Estimates for ideal, clean interfaces

BaSnO3(110)/Ba2CaWO6(110)
functional: ML-r²SCAN+rVV10
work of interfacial separation: 1.08 J/m2

SrTl(110)/Mg3NF3(100)
functional: ML-r²SCAN+rVV10
remark: this method failed a lab check: work of separation
work of interfacial separation: 0.58 J/m2

R-3 CaPtF6(01-12) on Pnma LaBO3(011)
functional: ML-r²SCAN+rVV10
work of interfacial separation: 0.6 J/m2

BaAg5(10-10)/Cs2HgO2(001)
functional: ML-r²SCAN+rVV10
remark: this method failed a lab check: work of separation
work of interfacial separation: 0.52 J/m2

Nb21S8(100)/BaBr2(001)
functional: ML-r²SCAN+rVV10
remark: this method failed a lab check: work of separation
work of interfacial separation: 0.9 J/m2

CuAu(101) on YB-ended YB2(11−21) (aluminium diboride structure)
functional: ML-r²SCAN+rVV10
remark: this method has passed no lab check, and failed one on pairs that react
work of separation (WoS): 2.51 J/m2

YIr2(111)/Ca4As2O(101)
functional: ML-r²SCAN+rVV10
remark: this method failed a lab check: work of separation
work of interfacial separation: 1.94 J/m2

Cu(001)/Al-terminated Ti3AlC2(0001)
functional: ML-r²SCAN+rVV10
remark: this method has passed no lab check, and failed one on pairs that react
work of separation (WoS): 3.37 J/m2